Estimates, from a fitted model

ML-estimated forbidden gap [electronvolts]
ScNb2NO5 is 2.52
Cu3Sb0.95Bi0.05S4 is 0.85
Bi4NbIO8 is 2.36
AsOsS0.9O0.1 is 1.31
Rb4CdAs2Se6 is 2.03
Hg3S2I1.92Br0.08 is 2.25
Cs2AgBi0.06Sb0.94Br6 is 2.14
In2Bi3Se7I0.97Cl0.03 is 1.22
BeSrPGdF4 is 2.77
KAu is 1.78
Eu(CN)2 is 3.40
RbPSe5.94O0.06 is 2.16
Mn2TeSe0.9S0.1 is 2.22
Hg3Bi2Te5.94S0.06 is 0.52
EuSnHgO4 (Ama2, orthorhombic) is 2.51
CaFe1.2Mn0.8As2 is 0.26
CdH3C2ON3F2 is 4.98
Li4Sn7O16 is 4.06
Zn0.95In0.05P0.7S0.3 is 1.64
Cs2TbCu3Te4 is 1.33
Ca2.9Sr0.1Ru2O7 is 0.43
Ca2CdOsO6 is 0.78
Sn2Bi2Te2S3 is 0.43
ZnAg2SiTe4 is 1.60
TmCl3O9 is 6.95
Li2ZnSiTe4 is 1.88
Lu0.6Yb0.4VO4 is 3.62
Mg0.7Mn0.3SiN2 (Pna21) is 4.30
LiTi2BiO6 is 3.31
SiPbS3 is 2.63
Te3Bi1.95Sb0.05 is 0.17
K2ZrI6 is 2.22